ML estimates for possibly hypothetical materials:

| Formula | Space group | Theory | Direction-averaged phonon thermal conductivity of the isotopically pure crystal at room temperature from the Boltzmann transport equation with r2SCAN [W/mK] |
|---|---|---|---|
| tetragonal Ag6Cu2Zn2Br2O5 | P4/mbm, No. 127 | ML-r²SCAN | 0.98 |